Calculated results with some random noise added

Calculations on H in an interstitial position paired with Al replacing Hf in polar orthorhombic hafnium oxide [Pca2₁] with approximate HSE06 hybrid DFT yield a binding energy (positive if they attract) (between neutral defects) of 4.81 eV.